Estimates, from a fitted model

Importantly, the ML-estimated lattice parameter a of Pr6PdFe13 (I4/mcm) is 7.91 Angstrom. Importantly, the ML-estimated dielectric constant of Pd3B4Pb2O11 is 10.4.